Machine-learning estimates, not calculations

When CoB(210) deposited on LaRhO3(001) is calculated with ML-r2SCAN+rVV10 (remark: this method failed a lab check: work of separation), the W_sep is 2.4 J m-2.